Properties predicted by machine learning (not calculations):

Calculations on the (10-10) surface plane of trigonal Cr2S [P-3m1] with ML-DFT (r2SCAN) yield a work function Φ of 4.31 eV.